Provenance: each value below was estimated by a machine-learned model emulating the named method, and none was calculated or measured. Some random noise has been added.

As for P at a site normally held by Si and the Ta interstitial in adjacent positions in the orthorhombic Si2N2O lattice, the neutral-pair binding energy with ML-HSE06 comes out at about 3.7 eV.
Entry for Ta(110) deposited over an amount of N equivalent to 0.95 ML on TiO2-ended SrTiO3(001) (cubic perovskite structure) (remark: not checked against measurements): ML-r2SCAN work of separation = 1.00 J/m2.
The table lists the ML-r2SCAN relaxed work of adhesion for Sn(100) on VN(001) (rock salt structure) with 8.0 atoms of F per square nanometre where the two meet (remark: not checked against measurements) as 0.8 J/m².
For Be at a site normally held by Ga and one Al atom in place of a host Ga atom side by side in InGaAs2, the ML-HSE06 pair dissociation energy (energy needed to split the neutral pair into isolated neutral defects) is 0.58 eV.
The predicted interfacial segregation energy (energy at the preferred interface site, taking the semiconductor interior as zero) for the B-on-Si substitution at an interface site in the TaRu (relaxed from COD 1523017)/Si(111) stack (remark: an idealized interface), using ML-r2SCAN, is -0.8 eV.
For the first-neighbour pair formed by a single Si vacancy and Sn occupying one Si site in SiGe, ordered as zinc blende (the real alloy is random), the binding energy (energy released when two neutral defects form a neutral pair) at the ML-HSE06 level of theory is 0.4 eV.
For Ni(111) on Pt-ended delafossite-type PtCoO2(0001) with 1/4 ML of C where the two meet (remark: not checked against measurements), the ML-r2SCAN relaxed film-substrate work of separation is 4.55 J/m².
Modelling Pd(111) on HfO2(110) (polar orthorhombic hafnia structure) with H at an areal density of 4.1 nm^-2 where the two meet (remark: this method failed a lab check: a work of adhesion's change between two substrates) with ML-r2SCAN+rVV10, one finds that the relaxed work of adhesion is 1.5 J/m².
For a substitutional Be atom in the first coordination shell of a single Co interstitial in silicon, we find the ML-HSE06 neutral-state binding energy to be 2.03 eV.
According to ML-HSE06, the association energy (energy released on pairing, with all species neutral) for the Hf_In substitutional defect and Co occupying one In site side by side in bixbyite In2O3 equals about 0.3 eV.
ML-r2SCAN predicts the work of separation after relaxation for rock salt-type VN(110) covered first with 4.2 atoms of P per square nanometre and then with Cr(110) (remark: not checked against measurements) to be 1.99 J/m².
Note that the ML-r2SCAN relaxed separation work for Au(111) on BaWO4(001) (scheelite structure) with F at 0.85 monolayer coverage trapped beneath the film (remark: not checked against measurements) is about 0.5 J/m².
